Machine-learning estimates (not simulated directly).

Calculations on orthorhombic Na₄SrBr₆ (Cmcm) (temperature: 300 K) with ML-r2SCAN+rVV10 yield a lattice thermal conductivity κl in the absence of isotopic disorder of 0.7 W/(m·K).
Calculations on triclinic Ca₂LaRuO₆ (P1̄) (temperature: 300 K) with ML-r²SCAN yield a lattice thermal conductivity κl in the absence of isotopic disorder of 2.7 W/(m·K).
With ML-r²SCAN, we obtain for rhombohedral SrZn(SO₄)₂ (R3̄) (temperature: 300 K) a lattice thermal conductivity κl in the absence of isotopic disorder of 1.9 W/(m·K).
With ML-r²SCAN, we obtain for hexagonal Mg₂Sn₃O₈ (P6₃mc) (temperature: 300 K) a lattice thermal conductivity κl in the absence of isotopic disorder of 12 W/(m·K).
With ML-r2SCAN+rVV10, we obtain for monoclinic Ag₃SiP₇ (P2₁/m) a lattice contribution to the thermal conductivity at 300 K (directional average, single isotope per element, r2SCAN + BTE) of 2.7 W/(m·K).
Calculations on hexagonal CaSeO₄ (P6₂22) with ML-r2SCAN+rVV10 yield a lattice contribution to the thermal conductivity at 300 K (directional average, single isotope per element, r2SCAN + BTE) of 2.8 W/(m·K).
With ML-r²SCAN, we obtain for orthorhombic BaIn₂O₄ (Pnma) (temperature: 300 K) a lattice thermal conductivity κl in the absence of isotopic disorder of 6 W/(m·K).
With ML-r²SCAN, we obtain for ErOH (R-3m) (at 300 K) a lattice thermal conductivity κl in the absence of isotopic disorder of 19 W/(m·K).
With ML-r²SCAN, we obtain for trigonal NaSr₃Gd(AsO₄)₃F (P3̄) (temperature: 300 K) a lattice thermal conductivity κl in the absence of isotopic disorder of 1.2 W/(m·K).
With ML-r2SCAN+rVV10, we obtain for hexagonal SrCa₃InIrSe₇ (P6₃/mcm) (temperature: 300 K) a lattice thermal conductivity κl in the absence of isotopic disorder of 1.3 W/(m·K).
With ML-r²SCAN, we obtain for orthorhombic MgIn₂SiN₄ (Pcca) a lattice contribution to the thermal conductivity at 300 K (directional average, single isotope per element, r2SCAN + BTE) of 30 W/(m·K).
Calculations on orthorhombic Pt₂SnO₆ (Pmn2₁) with ML-r²SCAN yield a lattice contribution to the thermal conductivity at 300 K (directional average, single isotope per element, r2SCAN + BTE) of 41 W/(m·K).
Calculations on monoclinic Ba₂Zr₃O₈ (C2/m) (temperature: 300 K) with ML-r²SCAN yield a lattice thermal conductivity κl in the absence of isotopic disorder of 5 W/(m·K).
With ML-r²SCAN, we obtain for orthorhombic BaV₂ZnW₃O₁₆ (Amm2) (temperature: 300 K) a lattice thermal conductivity κl in the absence of isotopic disorder of 1.8 W/(m·K).
Calculations on monoclinic SrFeP₂O₇ (P2₁/c) (temperature: 300 K) with ML-r2SCAN+U yield a lattice thermal conductivity κl in the absence of isotopic disorder of 2.3 W/(m·K).
Calculations on trigonal Gd₂H₂BrCl₃ (P3m1) (temperature: 300 K) with ML-r2SCAN+rVV10 yield a lattice thermal conductivity κl in the absence of isotopic disorder of 6 W/(m·K).